Predictions of a model fitted to DFT for possibly hypothetical materials (not simulated directly):

We ran ML-r2SCAN+rVV10 with HSE06 band edges on R-3m KTbS2(0001) on P-4m2 Ga2AsP(100) [zincblende (110)] (remark: 4f levels left out) and found that its VBO (film − the substrate) is 0.95 eV.